Estimated by a model fitted to DFT

At the estimated HSE06 level, the first-neighbour pair formed by interstitial Li and a single F interstitial in bixbyite In2O3 [Ia-3] shows a binding energy with the Fermi level at the conduction band's bottom of 0.7 eV. According to ML-estimated HSE06, the In_Si substitutional defect immediately neighbouring Ca substituting for Si in β-Si3N4 has a binding energy for E_F pinned at the conduction band's bottom of -1.21 eV.